Estimates, from a fitted model

As discussed, the ML-estimated highest zone-centre phonon frequency of HgLiCl₂ is 263 cm-1.

Caption: ZnMnY₂S₆ unit cell. ML-estimated highest phonon frequency: 340 cm⁻¹.